Machine-learning estimates, not calculations

Task: estimate the ML-HSE06 result for Li on Ga's site next to Mo on Ga's site in β-Ga2O3 [C2/m].
Answer: binding energy, neutral complex from neutral partners 4.15 eV

Q: What does ML-HSE06 give for La on the Si site paired with a Mn_i interstitial in diamond cubic Si [Fd-3m]?
A: The binding energy with the Fermi level at the conduction band's bottom is 0.91 eV.

Task: estimate the estimated HSE06 result for the N_O-W_La pair in hexagonal La2O3 [P-3m1].
Answer: binding energy (positive if they attract) (Fermi level at mid-gap) 1.7 eV

Task: estimate the estimated HSE06 result for the Al_C-Co_C complex in C [Fd-3m].
Answer: binding energy of the complex formed via Al_C(-1) + Co_C(0) → Al_C–Co_C(-1) -0.04 eV

Q: What does surrogate HSE06 give for La in place of one Zn atom paired with Re replacing a Ga atom in InGaZnO4 [P2/m] (an ordered alloy)?
A: The charge-neutral pair binding energy is 0.18 eV.

Q: What does surrogate HSE06 give for substitutional In on the Sn site with a single Ge atom replacing Sn as its nearest neighbour in litharge-type SnO?
A: The fixed-charge binding energy for Ge_Sn(0) + In_Sn(-1) + h⁺ → Ge_Sn–In_Sn(0) is 0.09 eV.

Q: What does surrogate HSE06 give for the Ga_Hf-Si_Hf pair in hafnon (HfSiO4)?
A: The complex binding energy, Ga_Hf(-1) + Si_Hf(0) → Ga_Hf–Si_Hf(-1) is 0.32 eV.

Q: What does ML-HSE06 give for tungsten substituting for hafnium paired with an extra, interstitial copper atom in baddeleyite-type HfO2?
A: The binding energy (positive if they attract) (between neutral defects) is 0.96 eV.

Q: What does ML-predicted HSE06 give for the Li_In-V_P complex in zinc-blende InP [F-43m]?
A: The binding energy (positive if they attract) (Fermi level at mid-gap) is 1.45 eV.

Q: What does estimated HSE06 give for a nearest-neighbor pair of substitutional zinc on the indium sublattice and lanthanum on the indium site in bixbyite In2O3?
A: The energy gain upon La_In(0) + Zn_In(0) → La_In–Zn_In(0) is 0.43 eV.

Q: What does ML-HSE06 give for the Ge_La-F_i complex in rhombohedral LaAlO3 [R-3c]?
A: The neutral-state association energy is 3.68 eV.

Task: estimate the ML-estimated HSE06 result for one Y atom in place of a host Ca atom as a nearest neighbour of substitutional Ti on the Ca site in fluorite CaF2.
Answer: neutral-state association energy 0.63 eV

Task: estimate the ML-estimated HSE06 result for the Ag_C substitutional defect as a nearest neighbour of Mn on the Si sublattice in 4H-SiC.
Answer: binding energy (positive if they attract) (between neutral defects) 1.97 eV

Q: What does ML-HSE06 give for Hf on the B site paired with a Mo atom occupying a B site in zinc-blende BAs?
A: The pair binding energy (Hf_B(+1) + Mo_B(+2) → Hf_B–Mo_B(+3)) is -0.61 eV.

Task: estimate the ML-estimated HSE06 result for In on Zr's site next to interstitial Cu in monoclinic ZrO2.
Answer: pair binding energy at total charge -2 0.14 eV

Q: What does surrogate HSE06 give for a complex of C at a site normally held by O and a single O vacancy at nearest-neighbour separation in rutile TiO2?
A: The pair binding energy at total charge 0 is 0.51 eV.

Task: estimate the surrogate HSE06 result for an indium atom occupying a molybdenum site next to interstitial nickel in 2H-MoS2.
Answer: binding energy at E_F = the valence band's top 0.73 eV

Q: What does estimated HSE06 give for Cl on the O sublattice directly beside the Si-on-Ge substitution in rutile GeO2?
A: The binding energy when E_F lies at the conduction band's bottom is -0.03 eV.

Task: estimate the ML-predicted HSE06 result for the Ge_Y-Fe_i pair in bixbyite Y2O3.
Answer: E_B (neutral) 1.97 eV

Q: What does ML-HSE06 give for the 1NN complex of Se substituting for O with a single Al vacancy in α-Al2O3?
A: The binding energy (positive if they attract) (Se_O(+2) + v_Al(+2) → Se_O–v_Al(+4)) is 5.48 eV.

Q: What does ML-predicted HSE06 give for platinum at a germanium site next to interstitial oxygen in diamond-cubic Ge [Fd-3m]?
A: The binding energy (positive if they attract) (Fermi level at the conduction band's bottom) is 0.42 eV.

Q: What does ML-predicted HSE06 give for a B_Si substitution paired with Ta substituting for Si in beta-Si3N4?
A: The binding energy of the pair in charge state -1 is 0.41 eV.

Q: What does surrogate HSE06 give for Ni at an interstitial site next to one Ag atom in place of a host Zn atom in wurtzite ZnO?
A: The complex binding energy for total charge +1 is 1.31 eV.

Task: estimate the ML-estimated HSE06 result for a Li_Si substitution paired with Zn in place of one Si atom in α-quartz SiO2.
Answer: pair binding energy (Li_Si(+1) + Zn_Si(0) → Li_Si–Zn_Si(+1)) 2.82 eV

Task: estimate the ML-predicted HSE06 result for As substituting for N paired with F substituting for N at nearest-neighbour distance in wurtzite GaN [P63mc].
Answer: complex binding energy, As_N(0) + F_N(+2) → As_N–F_N(+2) 0.21 eV

Task: estimate the estimated HSE06 result for Te on the O sublattice directly beside Zr occupying one Be site in wurtzite BeO.
Answer: reaction energy gain for Te_O(+1) + Zr_Be(+2) → Te_O–Zr_Be(+3) -0.47 eV

Q: What does ML-predicted HSE06 give for the V_As defect paired with a vacancy on the As sublattice at nearest-neighbour distance in zinc-blende AlAs [F-43m]?
A: The binding energy of the -2 complex is 0.57 eV.

Q: What does ML-predicted HSE06 give for substitutional Ti on the Hf site and P substituting for Zr side by side in HfZrO4 [Pc] (an ordered alloy)?
A: The binding energy, neutral complex from neutral partners is 1.35 eV.

Q: What does estimated HSE06 give for the C_Mg-Li_Mg complex in rock-salt MgO?
A: The binding energy associated with C_Mg(0) + Li_Mg(-1) → C_Mg–Li_Mg(-1) is 0.49 eV.

Q: What does estimated HSE06 give for the Zr_In-Cr_i pair in In0.5Ga0.5As, with In and Ga in alternate (001) planes (the real alloy is mostly random)?
A: The complex binding energy, Zr_In(+1) + Cr_i(+1) + 2 e⁻ → Zr_In–Cr_i(0) is -0.03 eV.

Q: What does ML-HSE06 hybrid DFT give for Na on W's site next to interstitial vanadium (V, which isn't a vacancy) in 2H-WS2 [P63/mmc]?
A: The pairing energy for (Na<sub>W</sub>–vanadium<sub>i</sub>)<sup>0</sup> formed from Na<sub>W</sub><sup>-2</sup> + vanadium<sub>i</sub><sup>+2</sup> (> 0 is attractive) is 2.56 eV.

Task: estimate the estimated HSE06 result for potassium on the strontium site paired with an extra, interstitial titanium atom in tetragonal SrTiO3.
Answer: binding energy (positive if they attract) (Fermi level at mid-gap) 0.29 eV